Surrogate-model predictions

Crystal & Method & Remark & Interfacial work of separation [J/m²] \\
\hline
Bi$_3$Se$_4$(0001)/KDyS$_2$(10-11) interface & ML-estimated r2SCAN+rVV10 & this method failed a lab check: work of separation & 0.4 \\
Pt(100)/SrBi$_2$Ta$_2$O$_9$(100) interface & ML-estimated r2SCAN+rVV10 & this method failed a lab check: work of separation & 1.6 \\
C2/m Nb2Se(100) on F-43m AlP(110) & ML-estimated r2SCAN+rVV10 & this method failed a lab check: work of separation & 1.1 \\
ZrSe$_3$(001)/Sr$_2$ZnN$_2$(001) interface & ML-estimated r2SCAN+rVV10 & - & 0.8 \\
LaTe(100)/BiAlO$_3$(11-20) interface & ML-estimated r2SCAN+rVV10 & this method failed a lab check: work of separation & 1.7 \\
Pm-3m ScAl3(110) on Immm LiC(101) & ML-estimated r2SCAN+rVV10 & this method failed a lab check: work of separation & 0.9 \\
InGaSb$_2$(100) [zincblende (110)]/GdGaO$_3$(001) interface & ML-estimated r2SCAN+rVV10 & - & 0.7 \\
NbB(001)/La$_{10}$Si$_8$O$_3$(10-10) interface & ML-estimated r2SCAN+rVV10 & - & 2.8 \\